Compound & Functional & Remark & Electron barrier from the first layer into the second [eV] \\
\hline
interface of Ba$_{0.5}$Pb$_{0.5}$Zr$_{0.5}$Sn$_{0.5}$O$_{3}$ with Ba$_{0.5}$Ca$_{0.5}$Zr$_{0.25}$Hf$_{0.75}$O$_{3}$, coherently strained to (001)-oriented LaScO$_{3}$ & an ML model of a dielectric-dependent hybrid + SOC & this method failed a lab check & 0.8 \\
interface of β-Al$_{1.25}$In$_{0.5}$Ga$_{0.25}$O$_{3}$ with β-Ga$_{1.5}$Al$_{0.5}$O$_{3}$, coherently strained to (010)-oriented β-AlGaO$_{3}$ & an ML model of a dielectric-dependent hybrid + SOC & this method failed a lab check & 0.2 \\
BiAl0.75Sc0.25O3/LaAlO3 on SrHf0.25Ti0.75O3(001) & an ML model of a dielectric-dependent hybrid + SOC & this method failed a lab check & 1.6 \\
interface of BiSc$_{0.5}$Al$_{0.5}$O$_{3}$ with PbSnO$_{3}$, coherently strained to (001)-oriented NaSbO$_{3}$ & an ML model of a dielectric-dependent hybrid + SOC & this method failed a lab check & -0.3 \\
interface of PbSn$_{0.75}$Zr$_{0.25}$O$_{3}$ with Sr$_{0.5}$Ba$_{0.5}$HfO$_{3}$, coherently strained to (001)-oriented LaLuO$_{3}$ & an ML model of a dielectric-dependent hybrid + SOC & this method failed a lab check & 1.8 \\
interface of BaSnO$_{3}$ with KNbO$_{3}$, coherently strained to (001)-oriented BiGa$_{0.75}$Sc$_{0.25}$O$_{3}$ & an ML model of a dielectric-dependent hybrid + SOC & this method failed a lab check & -0.4 \\
interface of β-AlGaO$_{3}$ with β-Al$_{0.25}$In$_{0.25}$Ga$_{1.5}$O$_{3}$, coherently strained to (010)-oriented β-Al$_{0.25}$In$_{0.25}$Ga$_{1.5}$O$_{3}$ & an ML model of a dielectric-dependent hybrid + SOC & this method failed a lab check & -1.0 \\
interface of β-Ga$_{1.75}$Al$_{0.25}$O$_{3}$ with β-Ga$_{2}$O$_{3}$, coherently strained to (001)-oriented β-Al$_{1.25}$In$_{0.25}$Ga$_{0.5}$O$_{3}$ & an ML model of a dielectric-dependent hybrid + SOC & this method failed a lab check & -0.2 \\